rhombohedral Li2CaMg2PBr4Cl [R-3m] by ML-HSE06 -> predicted band gap 3.27 eV